Estimates for ideal, clean interfaces

According to ML-estimated r²SCAN+rVV10, C2/m TiO(001) on P4/mmm FePt(001) has a work of separation of 3.4 J/m².
At the ML-estimated r²SCAN+rVV10 level, Cr(110) on LiGaO2(010) (β-NaFeO2 structure) (remark: this method failed a lab check: a work of adhesion's change between two substrates) shows a work of separation of 2.25 J/m².
At the ML-estimated r²SCAN+rVV10 level, Ag2F (01-11) (P-3m1) on a Mg2SiO4 (101) (Pnma) substrate (remark: this method failed a lab check: work of separation) shows a work of separation of 1.45 J/m².
According to ML-estimated r²SCAN+rVV10, Ibam Ba2ZnSb2(010) on Pa-3 MgTe2(100) has a work of separation of 0.54 J/m².
At the ML-estimated r²SCAN+rVV10 level, TiGe2 (001) (Fddd) on a CdCl2 (0001) (R-3m) substrate (remark: this method failed a lab check: work of separation) shows a work of separation of 0.35 J/m².
At the ML-estimated r²SCAN+rVV10 level, LaNi2 (110) (Fd-3m) on a V2AlC (0001) (P6_3/mmc) substrate shows a work of separation of 3.82 J/m².
According to ML-estimated r²SCAN+rVV10, CaAg (010) (Cmcm) on a SrIn2P2 (0001) (P6_3/mmc) substrate (remark: this method failed a lab check: work of separation) has a work of separation of 1.69 J/m².
According to ML-estimated r²SCAN+rVV10, LaB6 (111) (Pm-3m) on a Ba3V2O8 (0001) (R-3m) substrate (remark: this method failed a lab check: work of separation) has a work of separation of 0.78 J/m².
At the ML-estimated r²SCAN+rVV10 level, GdTaO4 (001) (P2/c) on a ZnGa2Te4 (100) (I-4) substrate shows a work of separation of 0.29 J/m².
According to ML-estimated r²SCAN+rVV10, Ni (111) (Fm-3m) on a NdPt2 (111) (Fd-3m) substrate has a work of separation of 3.47 J/m².
According to ML-estimated r²SCAN+rVV10, Pm-3m KZnF3(110) on F-43m CdS(110) has a work of separation of 0.87 J/m².
According to ML-estimated r²SCAN+rVV10, AgLaOS (102) (P4/nmm) on a Bi2OS2 (001) (P4/nmm) substrate has a work of separation of 0.78 J/m².
According to ML-estimated r²SCAN+rVV10, Nb3Al2C (110) (P4_132) on a Cs2SnCl6 (110) (Fm-3m) substrate (remark: this method failed a lab check: work of separation) has a work of separation of 1.33 J/m².
According to ML-estimated r²SCAN+rVV10, P63/mmc Zn(0001) on Fm-3m LaMg3(111) has a work of separation of 2.04 J/m².
At the ML-estimated r²SCAN+rVV10 level, P-3m1 TiTe2(0001) on C2/m Hf2Te(001) shows a work of separation of 0.71 J/m².
According to ML-estimated r²SCAN+rVV10, W (111) (Im-3m) on a VIr3 (100) (Pm-3m) substrate has a work of separation of 5.68 J/m².